Predictions of a model fitted to DFT for possibly hypothetical materials (not simulated directly)

[ML-r2SCAN] NbNi2Pd4W (Cm): elastic constant (C66) = 93.8 GPa
[ML-r2SCAN] Ir₃Sb₄ (C2/m, #12): elastic constant (C66) = 71.1 GPa
[ML-r2SCAN] Nb₃W₄Mo (P4/mmm, #123): elastic constant (C66) = 83.9 GPa
[ML-r2SCAN] AlV2N2 (Immm): elastic constant (C66) = 154.7 GPa